Calculated results with some random noise added

When N substituting for O next to a W_Hf substitution in HfZrO4 (Pc) (an ordered alloy) is calculated with approximate HSE06 (remark: N_O–W_Hf(+5) may not be converged; a level of N_O–W_Hf may be missing), the +5/+3 thermodynamic level (from VBM) is 1.61 eV.
When La substituting for Hf immediately neighbouring La occupying one Hf site in monoclinic HfO2 (P21/c) is calculated with approximate HSE06 (remark: the host may rearrange around La_Hf–La_Hf(0)), the binding energy with pair and constituents neutral is 1 eV.
We ran approximate HSE06 on Sc on Si's site next to interstitial O in 4H-SiC and found that its binding energy, neutral complex from neutral partners is 1.59 eV.
When the 1NN complex of a single Mg atom replacing Al with Zn on the Al sublattice in alpha-Al2O3 is calculated with approximate HSE06, the (+1/0) level measured from the valence band maximum is 0.9 eV.
We ran approximate HSE06 on Sc at a site normally held by Zr adjacent to the Ti-on-Zr substitution in monoclinic ZrO2 and found that its binding energy for Sc_Zr(0) + Ti_Zr(0) → Sc_Zr–Ti_Zr(0) is 0.41 eV.
When Mn occupying one Ga site immediately neighbouring a single C atom replacing Ga in wurtzite GaN (P63mc) is calculated with approximate HSE06, the Fermi-level-dependent binding energy at the valence band's top is 0.1 eV.